compound & space group & system & functional & remark & result \\
\hline
Ti$_{8}$Cu$_{3}$Re$_{4}$Si & #47 & V$_\text{Si}^{0}$, Si-rich & ML-r²SCAN & - & formation energy 3.12 eV \\
CuTiPS$_{5}$ & #2 & (001) slab, from the bulk band edges & ML-r²SCAN+rVV10 & - & ionization potential 5.96 eV \\
In$_{4}$AsP$_{3}$ & #215 & O$_\text{P}$ & ML-HSE & further charges may be stable & transition level above valence band (0/-1) 1.18 eV \\
Nb$_{2}$RuIr$_{3}$ & #65 & (010) slab & ML-r²SCAN & - & work function 4.65 eV \\
Hf(0001) coating on Li-terminated LiAlO$_{2}$(101) (γ-LiAlO2 structure) & - & - & ML-r²SCAN+rVV10 & this method failed a lab check & work of separation 1.40 J/m² \\
AlAs$_{1-x}$P$_{x}$ (x = 0.125)/GaAs$_{1-x}$Sb$_{x}$ (x = 0.875) heterojunction on Al$_{0.5625}$Ga$_{0.4375}$P(001) & - & - & ML-HSE06 with spin–orbit coupling & this method failed a lab check & electron barrier from the first layer into the second 0.13 eV \\
a-In$_{7}$Sb$_{10}$Te$_{57}$Se$_{26}$ (at.%) & - & - & ML-r²SCAN+rVV10 & a learned potential made the glass & density 5.59 g/cm³ \\
BaAu$_{2}$SnS$_{4}$ & #20 & C$_\text{S}$ & ML-r²SCAN+rVV10 with HSE06 band edges & further charges may be stable & transition level above valence band (0/-1) 0.70 eV \\
Li$_{3}$Mg$_{2}$TaO$_{6}$ & #12 & - & ML-HSE & - & estimated band gap 6.03 eV \\
C$_{12}$H$_{20}$Zn$_{2}$BaN$_{6}$O$_{22}$ & #2 & - & ML-r²SCAN+U+rVV10 & - & formation energy -0.94 eV per atom \\
TaAl$_{2}$ & #180 & migration of the Al vacancy, path: the easiest & ML-r²SCAN on a learned potential's paths & - & migration barrier 0.52 eV \\
BiInP$_{2}$S$_{6}$ & #146 & - & ML-r²SCAN and r²SCAN+rVV10 & - & static dielectric constant 16.6 \\
NaV(TeO$_{4}$)$_{2}$ & #12 & - & ML-r²SCAN+U & - & mean electron effective mass 1.56 electron masses \\
GaN with an a-Dy$_{0.6}$Si$_{0.4}$O$_{1.46}$N$_{0.16}$ overlayer & - & - & ML-r²SCAN with hybrid band edges & a learned potential made the glass; this method failed a lab check; 4f levels left out & electron barrier 2.33 eV \\
GaAs0.625P0.375/MgS on InP(001) & - & - & ML-HSE06 with spin–orbit coupling & this method failed a lab check & electron barrier from the first layer into the second 0.71 eV \\
hexagonal LaGa$_{2}$(0001)/cubic Cu$_{3}$NbS$_{4}$(110) & - & - & ML-r²SCAN+rVV10 with HSE06 band edges & this method failed a lab check & electron barrier 0.58 eV \\
NiCO$_{3}$·5H$_{2}$O & #1 & - & ML-HSE & - & estimated band gap 5.80 eV \\
TiAl(101) coating on Ta-terminated Ta$_{2}$N(0001) (ε-Fe2N structure) & - & - & ML-r²SCAN+rVV10 & this method failed a lab check & work of separation 4.77 J/m² \\
MgU$_{4}$Hg$_{2}$Te$_{9}$ & #58 & - & ML-r²SCAN+rVV10 & - & estimated band gap 0.00 eV \\
ScZn$_{2}$ & #141 & - & ML-GGA-PBEsol & - & resistivity at 300 K 30.4 μΩ cm \\
Li$_{4}$Pd$_{2}$Sn & #1 & - & ML-r²SCAN+rVV10 & - & bulk modulus 53 GPa \\
PuTi$_{2}$GeN & #166 & (10$\bar{1}$4) slab & ML-r²SCAN+rVV10 & - & work function 3.35 eV \\
La2Cu2Al & C2/c & - & ML-r²SCAN, quasi-harmonic to first order & - & mean linear thermal expansion at 300 K by r2SCAN 12.6 10⁻⁶/K \\
YbBr$_{2}$ & #61 & at 300 K & ML-r²SCAN & - & isotopically pure lattice thermal conductivity 0.82 W/(m K) \\
Fddd TiSi2(111) on Fm-3m CeO2(111) & - & - & ML-r²SCAN+rVV10 with HSE06 band edges & this method failed a lab check & electron barrier 0.73 eV \\
BeTe & P63mc & interstitial H & ML-HSE & further charges may be stable & transition level above valence band (0/-1) 0.74 eV \\
a-SiO$_{2}$–Al$_{3}$Zr interface & - & - & ML-r²SCAN & a learned potential made the glass; this method failed a lab check & effective work function 3.95 eV \\
Ba$_{4}$Pt$_{2}$Ag & #166 & - & ML-r²SCAN & - & formation energy -0.60 eV per atom \\
a-Al$_{2}$O$_{3}$–CoIn interface & - & - & ML-r²SCAN & a learned potential made the glass; this method failed a lab check & effective work function 4.07 eV \\
a-Ge$_{8}$As$_{33}$Te$_{59}$ (at.%) & - & - & ML-r²SCAN+D3 & a learned potential made the glass & estimated gap without tail states 1.01 eV \\
hexagonal MoTe$_{2}$(0001) covered by cubic YSe(100) & - & - & ML-r²SCAN+rVV10 & this method failed a lab check & work of separation 0.67 J/m² \\
Hg$_{x}$Cd$_{1-x}$S (x = 0.5)/In$_{0.9375}$Al$_{0.0625}$As$_{0.5625}$Sb$_{0.4375}$ heterojunction on GaSb(110) & - & - & ML-HSE06 with spin–orbit coupling & this method failed a lab check & hole barrier from the first layer into the second -1.21 eV \\